Predictions of a model fitted to DFT for known or invented materials (not calculations)

Calculations on Ni3Cu2Fe10 in P6_3mc with ML-DFT (r2SCAN) (remark: probably metallic, and in good metals electrons carry most of the heat) yield a minimum lattice thermal conductivity of 1.2 W/(m·K).

With ML-DFT (r2SCAN), we obtain for RuMgLa in P-62m an αs (opaque sample) of 36 %.

Calculations on RhGaAlY6 in P-62m with ML-DFT (r2SCAN) yield a largest intraband plasma frequency of 2.5 eV.

Calculations on Cd2Mg2Te2SeS in P-3m1 with ML-r²SCAN+rVV10 shifted to the HSE06 gap yield a direct optical absorption coefficient α at λ = 589 nm of 1 per μm.